# ML estimates for known or invented materials

We ran ML-r2SCAN on a Zr₃Rh gate on SiO₂ (remark: a learned potential made the glass; this method failed a lab check) and found that its eWF is 3.61 eV.
We ran ML-r2SCAN on a crystalline W₃Y gate on HfO₂, with 2 interfacial O atoms per nm² (remark: a learned potential made the glass; this method failed a lab check) and found that its eWF is 3.62 eV.